Estimated by a model fitted to DFT

| formula | theory | remark | work of separation [J/m²] |
|---|---|---|---|
| cubic SrS (100) with a hexagonal TaB₂ (101̄2) overlayer | estimated r2SCAN+rVV10 | this method failed a lab check: work of separation | 1.4 |
| CsCl-type NdHg (110) with a tetragonal Pt₃Ge (112) overlayer | estimated r2SCAN+rVV10 | - | 3.5 |
| P63/mcm Mn5Ge3(10-10) on Pm-3m CsAu(110) | estimated r2SCAN+rVV10 | this method failed a lab check: work of separation | 0.9 |
| P4/nmm PrOI(001) on P21/c NdS2(010) | estimated r2SCAN+rVV10 | - | 0.3 |
| CsCl-type HoHg (110) with a tetragonal Zr₂Si (101) overlayer | estimated r2SCAN+rVV10 | - | 2.5 |
| I4/m Ti4O5(001) on P4/ncc Sr3SiO5(101) | estimated r2SCAN+rVV10 | this method failed a lab check: work of separation | 1.8 |
| Na (110)/ZrSiO₄ (101) stack | estimated r2SCAN+rVV10 | this method failed a lab check: a work of adhesion's change between two substrates | 1 |
| SiO₂ (100) (I4̄2d) with a half-Heusler LiAlSi (110) overlayer | estimated r2SCAN+rVV10 | - | 1.9 |
| Hf(0001) on Al-ended LiAlO2(101) (γ-LiAlO2 structure) | estimated r2SCAN+rVV10 | this method failed a lab check: a work of adhesion's change between two substrates | 2.4 |
| FeB-type ZrGe (001) with a hexagonal NbSe₂ (0001) overlayer | estimated r2SCAN+rVV10 | - | 1.2 |
| rhombohedral Al₂O₃ (011̄2) with an orthorhombic Fe₃C (010) overlayer | estimated r2SCAN+rVV10 | this method failed a lab check: work of separation | 2.6 |
| tetragonal FeGa₃ (101) with an AuCu3-type TmIn₃ (110) overlayer | estimated r2SCAN+rVV10 | this method failed a lab check: work of separation | 2.3 |